ML estimates for materials that may not exist

Q: What does ML-r²SCAN+rVV10 with HSE06 band edges give for cubic VH2(111) on a monoclinic Ga4GeO8(20-1) substrate (remark: this method failed a lab check)?
A: The electron barrier height is -0.01 eV.

Q: What does ML-r²SCAN+rVV10 with HSE06 band edges give for fcc Ag(111) on a 4H SiC(0001)A substrate (remark: this method failed a lab check)?
A: The electron barrier height is 1.81 eV.

Q: What does ML-r²SCAN+rVV10 with HSE06 band edges give for tetragonal Ti5Te4(110) on a rhombohedral Ba2BiSbO6(11-20) substrate (remark: this method failed a lab check)?
A: The electron barrier height is 0.54 eV.

Task: estimate the ML-r²SCAN+rVV10 with HSE06 band edges result for fcc Ni(111) on a tetragonal SnO2(100) substrate, lattice match 2 (remark: this method failed a lab check).
Answer: electron barrier height -0.10 eV